Rough figures, taken from calculations and perturbed at random

approximate HSE06 run on monoclinic HfO2, nearest-neighbor pair of lutetium in place of one hafnium atom and substitutional calcium on the hafnium sublattice (remark: the host may rearrange around Ca_Hf–Lu_Hf(0); the host may rearrange around Ca_Hf(0)) finished: neutral-state association energy = 0.6 eV
approximate HSE06 run on monoclinic ZrO2 (P21/c), substitutional Ca on the Zr sublattice paired with Cl replacing an O atom (remark: the host may rearrange around Ca_Zr–Cl_O(+2); a lower state of Ca_Zr–Cl_O(+2) may be missing; the host may rearrange around Ca_Zr(0)) finished: charge-conserving binding energy for Ca_Zr(0) + Cl_O(+2) → Ca_Zr–Cl_O(+2) = 1.18 eV
approximate HSE06 run on wurtzite GaN, F_N substitution next to a hydrogen atom at an interstitial site finished: stabilization energy of the pair in F_N(0) + H_i(+1) → F_N–H_i(+1) = 2.08 eV
approximate HSE06 run on 4H-SiC, O occupying one C site as a nearest neighbour of the Mg_Si substitutional defect finished: charge-neutral pair binding energy = 6.28 eV